Surrogate-model predictions for known or invented materials (not calculations)

ordered Ta0.5Nb0.5F2 (space group Pmmm, no. 47) / ML-r²SCAN / plasma frequency ωp 2.37 eV
Ni6 Sc14 Sr1 Tb1 Zr2 (space group P2_1/m, no. 11) / ML-r²SCAN / unscreened plasma frequency ωp from the r²SCAN functional 1.47 eV
Bi1 Ge1 Se5 Sr2 (space group Cmc2_1, no. 36) / ML-r2SCAN+rVV10 / plasma frequency ωp 2.22 eV
YSi4Bi12 (space group Im-3) / ML-r2SCAN+rVV10 / plasma frequency ωp 3.26 eV
P3 Pd7 (space group R-3, no. 148) / ML-r²SCAN / plasma frequency ωp 2.92 eV
Al3 Si2 Ti2 (space group C2/m, no. 12) / ML-r²SCAN / plasma frequency ωp 3.70 eV
In1 Sb1 Zr2 (space group Cmcm, no. 63) / ML-r²SCAN / plasma frequency ωp 2.64 eV
Ca2CuAg3In4 (space group P-4m2) / ML-r²SCAN / plasma frequency ωp 5.89 eV
Sr2Mg18Sn3Sb4O6 (space group P-31m) / ML-r2SCAN+rVV10 / plasma frequency ωp 1.66 eV
Sc5SiSn3 (space group P63/mcm) / ML-r²SCAN / plasma frequency ωp 2.18 eV
Ag6 Ga1 Sr12 (space group Im-3, no. 204) / ML-r²SCAN / plasma frequency ωp 1.76 eV
Ca1 Sb12 Ti8 Zr3 (space group R-3, no. 148) / ML-r2SCAN+rVV10 / plasma frequency ωp 2.30 eV